The F vacancy in NaTaF₆ (R-3, #148) was studied in ML-DD-RSH-CAM (remark: further charges may be stable), where its (0/+) charge transition level above the VBM equals 8.97 eV.

The N vacancy in Mn₂TaN₃ (Cmc2₁, #36) was studied in ML-DD-RSH-CAM (remark: further charges may be stable), where its (0/+) charge transition level above the VBM equals 2.24 eV.

Within ML-DFT-HSE06, Pa on Se's site in ScPaSe4 (R-3m) (remark: further charges may be stable) is found to have a (0/+) charge transition level above the VBM of 1.15 eV.

A Cd-on-S antisite in Sr₅Cd₂Pb₂SeS₈ (P-3m1, #164) was studied in ML-DFT-HSE06 (remark: further charges may be stable), where its (0/+) charge transition level above the VBM equals 1.63 eV.

Within ML-DFT-HSE06, an O self-interstitial in CuMnTaO₆ (P4₂nm, #102) (remark: further charges may be stable) is found to have a (0/+) charge transition level above the VBM of 0.92 eV.

A Gd dopant on a Sn site in SnGe₇Te₈ (R3m, #160) was studied in ML-DFT-HSE06 (remark: further charges may be stable; 4f levels left out), where its (0/+) charge transition level above the VBM equals 0.57 eV.

The P vacancy in Sr₃P₁₄ (C2, #5) was studied in ML-DD-RSH-CAM (remark: further charges may be stable), where its (0/+) charge transition level above the VBM equals 1.33 eV.

Interstitial H in USc6C6 (P1) was studied in ML-DFT-HSE06 (remark: further charges may be stable), where its (0/+) charge transition level above the VBM equals 0.96 eV.